These calculated values have been blurred a little, so none is exact

| Formula | Symmetry | System | Functional | Remark | Result |
|---|---|---|---|---|---|
| C | Fd-3m | B at a site normally held by C paired with the V_C defect at nearest-neighbour distance | approximate HSE06 | B_C–v_C(-3) may not be converged | location of ε(-2/-3) above the valence band edge 4.57 eV |
| bixbyite Sc2O3 | - | complex of a vacant O site and a H_i interstitial | approximate HSE06 | the atom fills the vacancy | transition level above valence band (+3/+1) 2.32 eV |
| hexagonal GaN | - | Ge on Ga's site next to O on N's site | approximate HSE06 | - | position of the +2/0 level above the VBM 2.48 eV |
| c-Si | - | Pd on Si's site | approximate HSE06 | - | thermodynamic +1/0 level above the valence band 0.07 eV |
| bulk hexagonal BN | - | Al_B-C_N pair | approximate HSE06 | - | thermodynamic charge transition level (0/-1) from the valence band 3.1 eV |
| polar orthorhombic HfO2 | - | La on Hf's site next to Sr on Hf's site | approximate HSE06 | - | transition level above valence band (-1/-3) 0.85 eV |
| monoclinic Ga2O3 | - | nearest-neighbour pair of Zn substituting for Ga and Be on the Ga sublattice | approximate HSE06 | the host may rearrange around Be_Ga–Zn_Ga(+1) | (+1/0) level measured from the valence band maximum 0.17 eV |
| zincite (ZnO) | - | Ag_Zn-Si_Zn complex | approximate HSE06 | - | transition level for +2/+1 relative to the VBM 0.42 eV |
| rutile SnO2 | P42/mnm | Al on Sn's site next to Al on Sn's site | approximate HSE06 | - | (-1/-2) level measured from the valence band maximum 1.8 eV |
| 4H-SiC | P63mc | Ti on Si's site | approximate HSE06 | - | transition level above valence band (0/-1) 2.79 eV |
| cubic Y2O3 | - | N on O's site | approximate HSE06 | - | transition level for +2/0 relative to the VBM 2.27 eV |
| alpha-quartz SiO2 | P3221 | C-on-Si substitution immediately neighbouring one O atom in an interstitial position | approximate HSE06 | C_Si–O_i(-2) is lower with its parts further apart | position of the 0/-2 level above the VBM 4.51 eV |
| SiGe, ordered as zinc blende (the real alloy is random) | - | B occupying one Si site with a vacancy left by a missing Ge atom as its nearest neighbour | approximate HSE06 | B_Si–v_Ge(-1) can rearrange into a lower defect; B_Si–v_Ge(-2) can rearrange into a lower defect | location of ε(-1/-2) above the valence band edge 0.86 eV |
| rutile GeO2 | - | As on Ge's site next to a vacancy of O | approximate HSE06 | - | +3/+1 thermodynamic level (from VBM) 1.76 eV |
| zinc-blende GaP | F-43m | nearest-neighbour configuration of the S-on-P substitution and the N-on-P substitution | approximate HSE06 | the host may rearrange around N_P–S_P(-1) | transition level above valence band (+1/-1) 1.87 eV |
| theta-Al2O3 | - | V_Al defect adjacent to the Ga_Al substitutional defect | approximate HSE06 | Ga_Al–v_Al(-3) may not be converged | transition level above valence band (-2/-3) 2.65 eV |
| CuAu-I ordered InGaAs2 | P-4m2 | missing indium atom beside beryllium on the gallium site, an ordered alloy | approximate HSE06 | Be_Ga–v_In(-3) can rearrange into a lower defect; Be_Ga–v_In can rearrange into a lower defect; at or just beyond a band edge in HSE06 | E(-2/-3) − E_VBM 0.36 eV |
| tetragonal SrTiO3 | - | Mg_Ti-Na_Sr complex | approximate HSE06 | sensitive to the host's soft mode; the perfect host can distort, which the reference lacks; the host may rearrange around Mg_Ti–Na_Sr(0); the host may rearrange around Mg_Ti–Na_Sr(-1) | position of the 0/-1 level above the VBM 0.49 eV |
| bixbyite In2O3 | - | interstitial F atom adjacent to the Zr_In substitutional defect | approximate HSE06 | - | ε(+1/0) above the valence band maximum 0.41 eV |
| wurtzite AlN | - | S_N substitutional defect as a nearest neighbour of a vacancy left by a missing Al atom | approximate HSE06 | S_N–v_Al can rearrange into a lower defect | 0/-1 thermodynamic level (from VBM) 1.37 eV |
| β-Si3N4 | - | substitutional germanium on the silicon sublattice beside aluminum on the silicon site | approximate HSE06 | Al_Si–Ge_Si(-3) has rearranged away from the named sites; some electrons of Al_Si–Ge_Si(-3) may be the host's own | location of ε(-1/-3) above the valence band edge 4.65 eV |
| hafnon, HfSiO4 | - | interstitial H atom paired with the B_Si substitutional defect at nearest-neighbour distance | approximate HSE06 | - | (+1/0) level measured from the valence band maximum 1.07 eV |
| rutile TiO2 | - | H at an interstitial site as a nearest neighbour of Nb substituting for Ti | approximate HSE06 | sensitive to the host's soft mode | +2/0 charge-state transition energy above the VBM 3.33 eV |
| crystalline InGaZnO4, with Ga and Zn ordered in rows | - | Hf_In-V_Ga complex | approximate HSE06 | the host may rearrange around Hf_In–v_Ga(+1); Hf_In–v_Ga can rearrange into a lower defect | transition level above valence band (+1/-1) 1.31 eV |
| sinoite (Si2N2O) | - | O occupying one N site paired with interstitial H at nearest-neighbour distance | approximate HSE06 | the host may rearrange around O_N–H_i(-2) | transition level above valence band (0/-2) 6.04 eV |
| zircon (ZrSiO4) | - | substitutional F on the O sublattice next to N on the O site | approximate HSE06 | - | position of the +2/+1 level above the VBM 0.83 eV |
| monoclinic ZrO2 | P21/c | Sc on Zr's site next to Sc on Zr's site | approximate HSE06 | - | energy of the 0/-2 transition above the valence band top 1.95 eV |
| fluorite CaF2 | - | La on the Ca site | approximate HSE06 | the host may rearrange around La_Ca(-1); the host may rearrange around La_Ca(-2); some electrons of La_Ca(-2) may be the host's own; a lower state of La_Ca(-2) may be missing | thermodynamic -1/-2 level above the valence band 9.15 eV |
| zinc-blende AlAs | - | H_i-H_i complex | approximate HSE06 | at or just beyond a band edge in HSE06 | energy of the 0/-2 transition above the valence band top 1.86 eV |